compound & symmetry & functional & remark & highest phonon wavenumber at q = 0 (without LO–TO splitting) [cm^-1] \\
\hline
Ba2GeTe2S2 & P21/m & ML-r2SCAN+rVV10 & without LO-TO splitting & 381 \\
BaZn3(PrO3)2F2 & P-3 & ML-r2SCAN meta-GGA & without LO-TO splitting & 631 \\
PdSeS2 & Pmmm & ML-r2SCAN meta-GGA & without LO-TO splitting & 421 \\
tetragonal Cu$_{10}$Zn$_2$Sb$_4$S$_{13}$ & I-42m & ML-r2SCAN meta-GGA & without LO-TO splitting & 351 \\
tetragonal LiZn$_2$AlS$_4$ & I-4 & ML-HSEsol & without LO-TO splitting & 462 \\
cubic Mg$_3$Be$_2$Cd$_3$S$_8$ & P-43m & ML-r2SCAN meta-GGA & without LO-TO splitting & 476 \\
orthorhombic GdGaC$_2$ & Amm2 & ML-r2SCAN meta-GGA & without LO-TO splitting & 1351 \\
trigonal Li$_3$Lu$_2$ScTe$_6$ & P3m1 & ML-r2SCANh & without LO-TO splitting & 301 \\
Cr2N & P-31m & ML-r2SCAN meta-GGA & without LO-TO splitting & 639 \\
rhombohedral Li$_2$Ge$_2$TeSe$_2$ & R-3m & ML-r2SCANh & without LO-TO splitting & 329 \\
tetragonal LaMg$_2$Si$_2$ & I4/mmm & ML-r2SCAN meta-GGA & without LO-TO splitting & 381 \\
SrNi2Sn & R-3m & ML-r2SCAN meta-GGA & without LO-TO splitting & 243 \\